Approximate values: calculated results with some random noise added.

Applied to a defect pair of N substituting for O and Zn substituting for Cu in cuprite Cu2O, approximate r²SCAN gives the Eb (positive means attraction) for (N_O–Zn_Cu)⁰ from N_O⁻¹ + Zn_Cu⁺¹ as about 0.8 eV.
For a defect pair of substitutional Ge and substitutional Mg in diamond (C), the Eb (positive means attraction) for Fermi level at the conduction band minimum expected from approximate HSE06 is -1.5 eV.
[approximate HSE06] The Eb (positive means attraction) for (Li_Zn–Va_Zn)⁻² from Li_Zn⁻¹ + Va_Zn⁻¹ for a defect pair of Li substituting for Zn and a vacant Zn site in zinc blende ZnSe (remark: Li_Zn–v_Zn can rearrange into a lower defect) is about 0.18 eV.
The Eb (positive means attraction) for (Sc_Hf–Ti_Hf)⁻³ from Sc_Hf⁻¹ + Ti_Hf⁻² obtained with approximate HSE06 for Sc on Hf's site next to Ti on Hf's site in HfO2 (Pca21) is -0.47 eV.
Going by approximate r²SCAN, the Eb (positive means attraction) for (C_Al–La_Al)⁺² from C_Al⁺¹ + La_Al⁺¹ for a defect pair of C substituting for Al and La substituting for Al in alpha-Al2O3 (No. 167) should be about 0.78 eV.
For the Eb (positive means attraction) for (C_O–Sn_Si)⁻¹ from C_O⁻¹ + Sn_Si⁰ of C on O's site next to Sn on Si's site in α-quartz SiO2 (P3221), approximate HSE06 yields 1.1 eV.
[approximate r²SCAN] The Eb (positive means attraction) for (Ga_Hf–Ga_Hf)⁻² from Ga_Hf⁻¹ + Ga_Hf⁻¹ for a defect pair of Ga substituting for Hf and Ga substituting for Hf in ordered Hf0.5Zr0.5O2 (No. 7, an ordered alloy) is about -0.10 eV.
In the approximate HSE06 description of a vacancy of Si next to interstitial F in zinc-blende SiGe (F-43m, an ordered alloy) (remark: v_Si–F_i(0) can rearrange into a lower defect; F_i(+1) can rearrange into a lower defect; F_i can rearrange into a lower defect), the Eb (positive means attraction) for (Va_Si–F_i)⁰ from Va_Si⁻¹ + F_i⁺¹ is about 1.7 eV.
With exchange and correlation described by approximate HSE06, the Eb (positive means attraction) for Fermi level at the conduction band minimum for a defect pair of a vacant Te site and H at an interstitial site in cubic CdTe is about 1.28 eV.
